Estimates, from a fitted model

# ML-estimated linear thermal expansion coefficient [10⁻⁶/K]; ML-estimated characteristic Debye temperature [K]; ML-estimated shear modulus [GPa]; ML-estimated thermal conductivity [W/(cm K)]; ML-estimated volume modulus [GPa]
MgCeSb2: 14.0 221 29 0.036 57
Gd2TiO5: 8.3 422 65 0.033 132
RbHfAsO5 (#33): 7.9 361 42 0.022 74
VBe13: 9.3 1085 140 0.51 128
HoS2 (#225): 13.3 307 49 0.025 92
Li3Y2TaTi2O11: 12.0 527 71 0.018 125
Ba2CoSe3O9: 18.0 275 21 0.014 42.6
Cs0.1K0.9B5.67: 10.2 825 100 0.40 126